# Learned estimates of DFT results for possibly hypothetical materials

formula & space group & system & theory & remark & result \\
\hline
non-crystalline Ti$_{27.8}$Ta$_{9.3}$O$_{31.5}$N$_{31.5}$ & - & - & ML-r2SCAN+rVV10 & a learned potential made the glass & mass density 5.65 g/cc \\
Ba4Nb2O9 & P321 & Ba vacancy, in the growth that favours it most & ML-r2SCAN with HSE06 band edges & further charges may be stable & formation energy with the Fermi level at midgap 0.52 eV \\
NbRh on Si(111), with segregated As & - & - & ML-r2SCAN with HSE06 band edges & this method failed a lab check & Φ$_{Bn}$ 0.46 eV \\
Mo$_{2}$CNO$_{2}$F$_{14}$(11$\bar{2}$0) & P6$_{3}$ & from the bulk band edges & ML-r2SCAN & - & ionization potential 9.31 eV \\
amorphous Mn oxynitride with 28% N & - & - & an ML model of a learned potential & - & mass density 3.96 g/cc \\
RhTlGeS$_{4}$(01$\bar{1}$2) & R$\bar{3}$ & - & ML-r2SCAN+rVV10 & - & ionization potential 5.52 eV \\
TiZn$_{3}$ on SiGe (001) & - & - & ML-r2SCAN with HSE06 band edges & this method failed a lab check & Φ$_{Bn}$ 0.50 eV \\
ZrSc$_{4}$N$_{5}$ & Immm & neutral missing N atom (VN), N-rich limit & ML-r2SCAN & - & E$_{f}$ 4.19 eV \\
Nb$_{3}$Cs$_{6}$Te$_{2}$SeF$_{15}$ & P2$_{1}$ & - & ML-HSE06 & - & estimated bandgap energy 2.90 eV \\
RbZnSO$_{4}$Cl & P2$_{1}$/c & neutral missing O atom (VO), O-rich limit & ML-r2SCAN & - & E$_{f}$ 3.01 eV \\
PbSnMgRb$_{3}$Br$_{9}$ & Aem2 & - & ML-r2SCAN+rVV10 & - & hole effective mass 0.69 m₀ \\
β-Co (100) on orthorhombic perovskite BaTiO$_{3}$ (010), fit 3 & - & - & ML-r2SCAN+rVV10 & this method failed a lab check & W$_{sep}$ 1.31 J/m2 \\
HfO$_{2}$ & P2$_{1}$/c & vanadium substitutional on Hf & ML-PBE0 & further charges may be stable & ε(-1/0) − E$_{v}$ 2.47 eV \\
1L-SnO contacted by ZrC (100) & - & - & ML-r2SCAN+rVV10 & - & ideal work of separation (unrelaxed) 0.57 J/m2 \\
MnBiCa$_{2}$O$_{6}$ & Pm & - & ML-r2SCAN+U & - & shear modulus G 43.8 GPa \\
Zn$_{2}$SrP$_{2}$ & I4/mmm & - & ML-r2SCAN & - & isotopically pure average lattice thermal conductivity at 300 K (r2SCAN, BTE) 3.15 W/(m·K) \\
In$_{3}$BeAs$_{3}$Se & Pmn2$_{1}$ & - & ML-HSEsol & - & static dielectric constant ε$_{0}$ 12.4 \\
Zr3Ag4Ge2 & P-62m & neutral Zr vacancy, Zr-rich & ML-r2SCAN & - & E$_{f}$ 2.48 eV \\
non-crystalline Te$_{20.5}$Sc$_{15.4}$O$_{64.1}$ & - & - & an ML model of a learned potential & - & mass density 4.37 g/cc \\
tetragonal MoO$_{2}$ (100) deposited on cubic In$_{2}$O$_{3}$ (100) & - & - & ML-r2SCAN+rVV10 with HSE06 band edges & this method failed a lab check & Φ$_{Bn}$ -0.03 eV \\
AuYBaSeS$_{2}$ & Cmcm & - & ML-HSEsol & - & ΔH$_{f}$ -1.77 eV/atom \\
BeCa$_{2}$Si$_{3}$(10$\bar{1}$3) & P6/mmm & - & ML-r2SCAN & - & E$_{vac}$ − E$_{F}$ 3.66 eV \\
non-crystalline arsenic-tellurium-selenium (12 at.% As, 26 at.% Te and 62 at.% Se) & - & - & ML-r2SCAN+rVV10 & a learned potential made the glass & Young's modulus E 15.1 GPa \\
Mn$_{3}$MgC & P$\bar{1}$ & - & ML-r2SCAN & - & ħω_p 1.88 eV \\
SrTeO$_{4}$ & Pbcn & - & ML-HSE06 & - & ion-clamped dielectric constant 3.01 \\
ZnMg$_{2}$S$_{3}$ & Cc & Cl substitutional on S (ClS) & ML-r2SCAN with HSE06 band edges & further charges may be stable & ε(0/+1) − E$_{v}$ 3.80 eV \\
pyrite-type PdSb$_{2}$ (110) on rhombohedral Sb$_{2}$Te$_{2}$Se (0001) & - & - & ML-r2SCAN+rVV10 & this method failed a lab check & W$_{sep}$ 0.50 J/m2 \\
LuSeBr & Pmmn & - & ML-r2SCAN & - & ΔH$_{f}$ -2.10 eV/atom \\
Zr2NbC3 & Immm & - & ML-r2SCAN & - & shear modulus G 194 GPa \\
amorphous Se61Al39 oxynitride with 13% N & - & - & an ML model of a learned potential & - & mass density 3.52 g/cc \\
Lu2S3 & P-3m1 & (0001) surface, from the bulk band edges & ML-HSE06 & - & ionization potential 7.25 eV \\
BeLa$_{2}$CaO$_{5}$(021) & Pnma & - & ML-r2SCAN & - & ionization potential 4.94 eV \\